Estimates, from a fitted model

For each compound: ML-estimated zero-frequency dielectric constant; ML-estimated average atomic volume [Å³]; ML-estimated bulk modulus K [GPa]; ML-estimated band gap [electron-volts]; ML-estimated highest zone-centre phonon frequency [cm⁻¹]
SCl6 (space group Im-3m) | 4.52, 27, 7.3, 3.3, 658
orthorhombic CsPrNb2Se7 (space group Pmc21) | 28.1, 28, 30, 1.0, 304
BeGaSiS4(SH) | 7.2, 18.8, 38, 4.0, 1325
NaNdTiO4 | 31.6, 12.9, 120, 3.9, 782
Pr2ZnNiO6 | 21.1, 11.5, 170, 1.3, 639
magnesium potassium phosphate | 6.5, 14.0, 52, 7.4, 1106
Nd6Ti3S14 | 25.4, 21, 90, 1.1, 368
Li2Eu1.392Ce0.058Ta3O10 | 31.7, 12.2, 130, 2.3, 846
K6Ag4HgS6 | 9.4, 27, 26, 2.2, 318
Ba2InNbLa0.0306Er0.0054O6.054 | 30.1, 14.3, 150, 3.7, 794
GdCrSn2O7 | 15.9, 11.9, 190, 2.9, 762
Y2Te4O11 | 20.2, 14.7, 60, 3.7, 791
Yb2Mn2O5 | 19.4, 12.5, 140, 2.8, 583
Mg6ZrO8 | 10.8, 10.4, 140, 6.2, 668
K3TbMn0.03Si2.97H2O10 | 6.8, 14.2, 55, 4.7, 1730
Ba2TbNbCe0.018O6Br0.04 | 41.3, 15.3, 140, 3.7, 804